# Properties predicted by machine learning (not first-principles results)

Q: What does ML-r2SCAN+rVV10 with HSE06 band edges give for a V_Ca center in Ca2MnSe3 (Pnma, #62) (at the defect's most favorable μ limit) (remark: further charges may be stable)?
A: The defect formation energy with E_F halfway between the VBM and CBM is 0.27 eV.

Task: estimate the ML-r2SCAN with HSE06 band edges result for a Ni_Mg center in 1:2 ordered perovskite Ba3MgTa2O9 (at the defect's most favorable μ limit) (remark: further charges may be stable).
Answer: defect formation energy with E_F halfway between the VBM and CBM -0.08 eV

Q: What does an ML model of the study of a defect (r2SCAN, against HSE06's band edges) give for Tb on Ag's site in AgGaS2 (Pmn21) (remark: further charges may be stable)?
A: The defect formation energy (DFE) with E_F at the center of the band gap, under defect-favoring growth conditions is 1.65 eV.

Task: estimate the ML model of the study of a defect (r2SCAN, against HSE06's band edges, with one trapped carrier's self-interaction removed) result for a H_i center in Ba3Sr9Bi4Br12 (Pmmm, #47) (remark: further charges may be stable).
Answer: defect formation energy (DFE) with E_F at the center of the band gap, under defect-favoring growth conditions 0.98 eV

Task: estimate the ML-r2SCAN with HSE06 band edges result for Cl on O's site in SrO (Fm-3m) (in the growth that favours it most) (remark: further charges may be stable).
Answer: defect formation energy with E_F halfway between the VBM and CBM -0.10 eV

Task: estimate the ML-r2SCAN+rVV10 with HSE06 band edges result for an Al_Sn center in CdSnP2 (I-42d, #122) (at the defect's most favorable μ limit) (remark: further charges may be stable).
Answer: defect formation energy with E_F halfway between the VBM and CBM 0.37 eV

Task: estimate the ML-r2SCAN with HSE06 band edges result for Mn on La's site in LaBO3 (P21/m) (in the growth that favours it most) (remark: further charges may be stable).
Answer: defect formation energy with E_F halfway between the VBM and CBM 1.32 eV

Q: What does an ML model of the study of a defect (r2SCAN, against HSE06's band edges) give for a S_Cl center in La2NHCl2 (Ibam, #72) (remark: further charges may be stable)?
A: The defect formation energy (DFE) with E_F at the center of the band gap, under defect-favoring growth conditions is 1.09 eV.